* tetragonal GaScZn₂ [P4/mmm]: ML-r2SCAN meta-GGA estimated band gap 0.0 eV